Compound & Symmetry & System & Theory & Remark & Result \\
\hline
monolayer WSi2N4 on NiTe2 & - & - & ML-r²SCAN+rVV10 with HSE06 band edges & this method failed a lab check & electron barrier height 1.59 eV \\
VAgP$_{2}$Se$_{6}$ & P1 & Ag$_{\mathrm{i}}$ migration, ion charge: 1, path: the easiest & ML-HSE06 on a learned potential's paths & - & migration energy barrier 0.42 eV \\